# Surrogate-model predictions for materials that may not exist

When indium fluoride (InF3) (Pnma) (at T = 300 K) is calculated with ML-r2SCAN, the median relaxation time of heat-carrying phonons is 4.2 ps.